# Predictions of a model fitted to DFT for known or invented materials (not first-principles results)

When Ho2CdS4 (space group C2, No. 5) (300 K) is calculated with ML-r²SCAN, the lattice contribution to the thermal conductivity is 3.48 W/m-K.

When V2FeZnO7 (space group P-1, No. 2) (300 K) is calculated with ML-r²SCAN+U, the lattice contribution to the thermal conductivity is 2.80 W/m-K.